## Sc2AuSn (space group P21/m)
ML-r2SCAN results
interband imaginary permittivity ε″ at 0.5 eV: 36

## Ni2CuGa (space group Pmmn)
ML-r2SCAN results
interband imaginary permittivity ε″ at 0.5 eV: 37

## Ba3In11 (space group I41)
ML-r2SCAN results
interband imaginary permittivity ε″ at 0.5 eV: 85

## Ca2RhAgN (space group P4/mmm)
ML-r2SCAN results
interband imaginary permittivity ε″ at 0.5 eV: 15

## CaLa2Mg9Sc4Cu2 (space group P6/mmm)
ML-r2SCAN results
interband imaginary permittivity ε″ at 0.5 eV: 91

## Au2Ga2Sn (space group P63/mmc)
ML-r2SCAN results
interband imaginary permittivity ε″ at 0.5 eV: 66

## LaMgPt2Al (space group I-4m2)
ML-r2SCAN results
interband imaginary permittivity ε″ at 0.5 eV: 77

## BaLa2Ru (space group R3m)
ML-r2SCAN results
interband imaginary permittivity ε″ at 0.5 eV: 53

## Mg3Hf3Rh9Si2 (space group P-62m)
ML-r2SCAN results
interband imaginary permittivity ε″ at 0.5 eV: 62

## Zr6In3Sn12Te9As2 (space group F-43m)
ML-r2SCAN results
interband imaginary permittivity ε″ at 0.5 eV: 24

## MgTi4Se8 (space group R-3m)
ML-r2SCAN results
interband imaginary permittivity ε″ at 0.5 eV: 5

## Ba2Pt2RhSe5 (space group P-1)
ML-r2SCAN results
interband imaginary permittivity ε″ at 0.5 eV: 12

## Sr2Ag4Zn (space group P21/m)
ML-r2SCAN results
interband imaginary permittivity ε″ at 0.5 eV: 81

## La8Zn2Al (space group C2/m)
ML-r2SCAN results
interband imaginary permittivity ε″ at 0.5 eV: 94

## SrPd2Ge2 (space group P4/nmm)
ML-r2SCAN results
interband imaginary permittivity ε″ at 0.5 eV: 68

## Ce2CoSb4 (space group P-4m2)
ML-r²SCAN+rVV10 results
interband imaginary permittivity ε″ at 0.5 eV: 54

## Ba2Ge7Sn (space group P-4m2)
ML-r2SCAN results
interband imaginary permittivity ε″ at 0.5 eV: 42

## ScRhIrZn (space group F-43m)
ML-r2SCAN results
interband imaginary permittivity ε″ at 0.5 eV: 38

## Mn2CoRu (space group Pmmm)
ML-r2SCAN results
interband imaginary permittivity ε″ at 0.5 eV: 59

## NbPdAl (space group P-6m2)
ML-r2SCAN results
interband imaginary permittivity ε″ at 0.5 eV: 34

## CaLaY2Te4 (space group P2/m)
ML-r²SCAN+rVV10 results
interband imaginary permittivity ε″ at 0.5 eV: 11

## Ba2Au3ZnGe4 (space group P-4m2)
ML-r²SCAN+rVV10 results
interband imaginary permittivity ε″ at 0.5 eV: 63

## Sc3NiIr2 (space group P-3m1)
ML-r2SCAN results
interband imaginary permittivity ε″ at 0.5 eV: 94

## Sc6MgHf (space group P4/mmm)
ML-r2SCAN results
interband imaginary permittivity ε″ at 0.5 eV: 68

## Y2CuGe4 (space group P3)
ML-r2SCAN results
interband imaginary permittivity ε″ at 0.5 eV: 59

## AuCa8Ir2 (space group P-3m1)
ML-r2SCAN results
interband imaginary permittivity ε″ at 0.5 eV: 50

## Ta7Mo12Pt (space group P4/nmm)
ML-r2SCAN results
interband imaginary permittivity ε″ at 0.5 eV: 105

## Cu9AgPd4Se8S6 (space group R-3m)
ML-r2SCAN results
interband imaginary permittivity ε″ at 0.5 eV: 52

## Y2Be9Ni6Pt4 (space group P-31m)
ML-r2SCAN results
interband imaginary permittivity ε″ at 0.5 eV: 82

## Ag2AuSn (space group I-4m2)
ML-r2SCAN results
interband imaginary permittivity ε″ at 0.5 eV: 47

## CuGaZn4 (space group P4/mmm)
ML-r2SCAN results
interband imaginary permittivity ε″ at 0.5 eV: 75

## Mg9In3C4 (space group Cm)
ML-r2SCAN results
interband imaginary permittivity ε″ at 0.5 eV: 43